ML-HSE predicts that the (111) face of Ba4AlTaO8 (Cmmm) (from the bulk band edges) has an electron affinity of -0.29 eV.
ML-r²SCAN gives La2NaP2O (C2/m) a widest phonon gap of 23 cm-1.
ML-r²SCAN predicts that Hf5Al (I4/mcm) has an interband ε2 (0.75 eV) of 59.
ML-r²SCAN predicts that LiSc(CO3)2 (C2/c) has a vibrational free energy (298 K) of 88 meV/atom.
ML-HSE gives the point defect V_{F} in K3NaBe2F8 (P-3m1) (remark: further charges may be stable) a transition level below conduction band (0/-1) of 1.29 eV.
ML-r²SCAN predicts that CaZnAu2Ga2 (C2) has an interband ε2 (3 eV) of 12.1.
ML-r²SCAN gives Bi2TiO6 (P-31m) a Debye temperature of 417 K.
ML-r²SCAN predicts that HfPt5In (P4/mmm) has a daylight through a 10 nm film of 10.9 %.